Calculated results with some random noise added

When Ta on Hf's site next to interstitial H in polar orthorhombic HfO2 is calculated with approximate HSE06, the complex binding energy for total charge -1 is -0.3 eV.